{"compound": "R-3m Bi(0001) on R-3m Ba3Nb2O8(01-12)", "method": "ML-r2SCAN+rVV10 with HSE06 band edges", "remark": "this method failed a lab check", "Schottky barrier to the conduction band [eV]": 2.67}
{"compound": "cubic Co2MnSi(110)/tetragonal BaSrTi2O6(100) [perovskite (110)] interface", "method": "ML-r2SCAN+rVV10 with HSE06 band edges", "remark": "this method failed a lab check", "Schottky barrier to the conduction band [eV]": 0.10}
{"compound": "TiSi2(010) (Fddd)/orthorhombic Ba5Sb4(100) interface", "method": "ML-r2SCAN+rVV10 with HSE06 band edges", "remark": "this method failed a lab check", "Schottky barrier to the conduction band [eV]": 0.25}
{"compound": "Fm-3m YH2(110) on R-3m LiRhO2(0001)", "method": "ML-r2SCAN+rVV10 with HSE06 band edges", "remark": "this method failed a lab check", "Schottky barrier to the conduction band [eV]": 0.61}